1. B2S4Sr [#9]: ML-r2SCAN meta-GGA elastic constant C11 67 GPa
2. NdRh3C [Pm-3m]: ML-r2SCAN meta-GGA elastic constant C11 298 GPa